Estimates, from a fitted model

For each compound: ML-estimated Debye temperature [K]; ML-estimated thermal conductivity [W/(m K)]
SiSeO, 250 5.0
TbB4P3, 620 22.0
Pt5SnSi, 260 18.2
Cr2Ga0.99B0.01C, 530 11.9
TaRh, 310 41.3
Lu0.88Y0.12MnN, 390 5.3
Sc0.05Ag0.95 [No. 225], 230 117
Nd0.81Y0.19, 170 10.4